Estimates from a network trained on simulations for materials that may not exist (not first-principles results).

- I4/mmm Gd$_{2}$BiO$_{2}$(001)/I4/mmm Rb$_{2}$HgO$_{2}$(001): ML-r2SCAN+rVV10 (remark: this method failed a lab check) ideal work of separation (W$_{sep}$) 1.1 J/m²
- R$\bar{3}$m PtCoO$_{2}$(0001)/Pnnm CuSe$_{2}$(101): ML-r2SCAN+rVV10 (remark: this method failed a lab check) ideal work of separation (W$_{sep}$) 3.5 J/m²
- Pm$\bar{3}$m Ni$_{3}$Ge(111)/Fm$\bar{3}$m PbTe(111): ML-r2SCAN+rVV10 (remark: this method failed a lab check) ideal work of separation (W$_{sep}$) 1.1 J/m²
- R-3m Bi4Se3(0001) on Pnma CaTiO3(100): ML-r2SCAN+rVV10 (remark: this method failed a lab check) ideal work of separation (W$_{sep}$) 0.3 J/m²